- Mo₃SiC₂ [P6₃/mmc], neutral Si-site vacancy (V_Si), silicon chemical potential at its upper limit: ML-r2SCAN formation energy 0.21 eV
- Ti₈V₃Zn₄Cu₂ [R3], (21̄1̄3)-oriented surface: ML-r2SCAN surface formation energy 1.99 J/m^2